Crystal; Space group; Theory; Shear modulus of elasticity [GPa]
CuGa2AsTe2; Cmc2_1, No. 36; ML-r2SCAN+rVV10; 31.3
KNaTa2Si4N8; P4/mmm, No. 123; ML-r²SCAN; 75
K2Be2B3P3; Iba2, No. 45; ML-r²SCAN; 44.7
Sr2Co4HfSi3; P4mm, No. 99; ML-GGA-PBEsol; 48.0
Au3Ga; I4/mcm, No. 140; ML-r²SCAN; 21.6
LiF; P63/mmc; ML-r²SCAN; 42.5
Ba2Cu3InSr4; P-4m2; ML-r²SCAN; 9.6
Sr6Eu5Re3Ir2O25; P-42m, No. 111; ML-r²SCAN; 64